Estimates for ideal, clean interfaces

| compound | functional | remark | ideal work of separation [J/m²] |
|---|---|---|---|
| Pt (111)/Ta4AlC3 (0001) interface | ML-predicted r2SCAN+rVV10 | - | 5.91 |
| HfN (100)/Ta2C (0001) interface | ML-predicted r2SCAN+rVV10 | - | 2.96 |
| WC (10-10)/Cs2HgO2 (001) interface | ML-predicted r2SCAN+rVV10 | this method failed a lab check: work of separation | 0.58 |
| TiGe2 (001)/LiGa (111) interface | ML-predicted r2SCAN+rVV10 | - | 1.26 |
| MgPd (110)/HoHg (111) interface | ML-predicted r2SCAN+rVV10 | - | 2.19 |
| Mo2N (100)/Ti2O (01-11) interface | ML-predicted r2SCAN+rVV10 | - | 3.7 |
| Zn (0001) deposited on CoSi (110) (FeSi type) | ML-predicted r2SCAN+rVV10 | this method has passed no lab check, and failed one on pairs that react | 1.8 |
| MgB2 (10-11)/Ag2F (01-11) interface | ML-predicted r2SCAN+rVV10 | - | 2.16 |
| P4/nmm SnO(001) on Fd-3m MgIn2S4(100) | ML-predicted r2SCAN+rVV10 | - | 0.29 |
| Pt (100)/ZnSe (110) interface | ML-predicted r2SCAN+rVV10 | this method failed a lab check: work of separation | 2.12 |
| ScAuSn (110)/AlP (110) interface | ML-predicted r2SCAN+rVV10 | - | 1.46 |
| LaMg (110)/Cu (110) interface | ML-predicted r2SCAN+rVV10 | - | 2.7 |